Machine-learning estimates for real and hypothetical materials (not calculations)

ML-r2SCAN run on amorphous SiYOx (Si:Y = 72:28) (remark: a learned potential made the glass) finished: estimated gap with tail states = 4.74 eV
ML-r2SCAN+D3 run on amorphous Ge–Si–Te–Se (11 at.% Ge, 10 at.% Si, 69 at.% Te and 10 at.% Se) (remark: a learned potential made the glass) finished: estimated energy gap excluding band tails = 1.07 eV
ML-r2SCAN run on amorphous Si-Al-Y-O-N (cation ratio Si:Al:Y = 61:20:19, N/(N+O) = 0.24) (remark: a learned potential made the glass) finished: estimated gap with tail states = 3.71 eV
ML-HSE06 run on amorphous SiLaOx (Si:La = 85:15) (remark: a learned potential made the glass) finished: estimated gap with tail states = 5.90 eV
ML-HSE06 run on amorphous Al48Si46Y3Sr3 oxide (remark: a learned potential made the glass) finished: estimated gap with tail states = 5.63 eV
ML-r2SCAN+D3 run on amorphous GeAsSe (atomic ratio Ge:As:Se = 10:20:70) (remark: a learned potential made the glass) finished: estimated energy gap excluding band tails = 1.74 eV
ML-HSE06 run on amorphous AlSiMgLaOx (Al:Si:Mg:La = 40:23:19:18) (remark: a learned potential made the glass) finished: estimated gap with tail states = 5.40 eV
ML-HSE06 run on amorphous SiLaOx (Si:La = 54:46) (remark: a learned potential made the glass) finished: estimated gap with tail states = 5.76 eV
ML-HSE06 run on amorphous Si-Ti-O-N (cation ratio Si:Ti = 79:21, N/(N+O) = 0.12) (remark: a learned potential made the glass) finished: estimated gap with tail states = 3.57 eV
ML-r2SCAN+D3 run on amorphous Ge–As–Sb–Se (11 at.% Ge, 12 at.% As, 23 at.% Sb and 54 at.% Se) (remark: a learned potential made the glass) finished: estimated energy gap excluding band tails = 1.54 eV
ML-r2SCAN run on amorphous AlScSiOx (Al:Sc:Si = 43:33:24) (remark: a learned potential made the glass) finished: estimated gap with tail states = 4.25 eV
ML-HSE06 run on amorphous As41Sb11S48 (remark: a learned potential made the glass) finished: estimated energy gap excluding band tails = 2.29 eV
ML-r2SCAN+D3 run on amorphous Ge23Si14Sb6Te38Se19 (remark: a learned potential made the glass) finished: estimated energy gap excluding band tails = 1.26 eV
ML-r2SCAN run on amorphous Si49Sc45Ta6 oxynitride with 27% N (remark: a learned potential made the glass) finished: estimated gap with tail states = 3.16 eV
ML-r2SCAN run on amorphous Si59Ti21Ta20 oxide (remark: a learned potential made the glass) finished: estimated gap with tail states = 3.53 eV
ML-HSE06 run on amorphous Ge-Si-O-N (cation ratio Ge:Si = 54:46, N/(N+O) = 0.05) (remark: a learned potential made the glass) finished: estimated gap with tail states = 4.67 eV
ML-r2SCAN run on amorphous Si62Y38 oxynitride with 17% N (remark: a learned potential made the glass) finished: estimated gap with tail states = 3.86 eV
ML-HSE06 run on amorphous Sc38La36Al19Si7 oxide (remark: a learned potential made the glass) finished: estimated gap with tail states = 5.22 eV
ML-HSE06 run on amorphous SiAlLaOx (Si:Al:La = 58:24:18) (remark: a learned potential made the glass) finished: estimated gap with tail states = 5.69 eV
ML-HSE06 run on amorphous Te-Ta-Y-O-N (cation ratio Te:Ta:Y = 90:6:4, N/(N+O) = 0.25) (remark: a learned potential made the glass) finished: estimated gap with tail states = 2.76 eV
ML-r2SCAN+D3 run on amorphous Ge28Si6Sb4S51Se11 (remark: a learned potential made the glass) finished: estimated energy gap excluding band tails = 2.10 eV
ML-r2SCAN run on amorphous Si-Y-O-N (cation ratio Si:Y = 92:8, N/(N+O) = 0.3) (remark: a learned potential made the glass) finished: estimated gap with tail states = 3.60 eV
ML-r2SCAN+D3 run on amorphous Ge6Si14Sb80 (remark: a learned potential made the glass) finished: estimated energy gap excluding band tails = 1.10 eV
ML-HSE06 run on amorphous Si-Al-Y-O-N (cation ratio Si:Al:Y = 77:17:6, N/(N+O) = 0.4) (remark: a learned potential made the glass) finished: estimated gap with tail states = 4.51 eV
ML-HSE06 run on amorphous Al-Sc-O-N (cation ratio Al:Sc = 85:15, N/(N+O) = 0.23) (remark: a learned potential made the glass) finished: estimated gap with tail states = 4.17 eV
ML-r2SCAN+D3 run on amorphous Si19Te45Ge36 (remark: a learned potential made the glass) finished: estimated energy gap excluding band tails = 1.10 eV
ML-r2SCAN run on amorphous TiSiScOx (Ti:Si:Sc = 51:41:8) (remark: a learned potential made the glass) finished: estimated gap with tail states = 3.07 eV
ML-r2SCAN+D3 run on amorphous Ge–Sb–Te–Se (24 at.% Ge, 24 at.% Sb, 30 at.% Te and 22 at.% Se) (remark: a learned potential made the glass) finished: estimated energy gap excluding band tails = 1.09 eV
ML-HSE06 run on amorphous Te–S (78 at.% Te and 22 at.% S) (remark: a learned potential made the glass) finished: estimated energy gap excluding band tails = 1.21 eV
ML-r2SCAN run on amorphous As oxynitride with 37% N (remark: a learned potential made the glass) finished: estimated gap with tail states = 2.32 eV
ML-r2SCAN run on amorphous SiScTaOx (Si:Sc:Ta = 44:32:24) (remark: a learned potential made the glass) finished: estimated gap with tail states = 4.02 eV
ML-r2SCAN+D3 run on amorphous Ga–Ge–Te (9 at.% Ga, 20 at.% Ge and 71 at.% Te) (remark: a learned potential made the glass) finished: estimated energy gap excluding band tails = 0.93 eV